Approximate values from a learned model for known or invented materials:

Calculations on CdGa2S4 (I-42m) with ML-HSE06 yield a predicted energy band gap of 2.91 eV.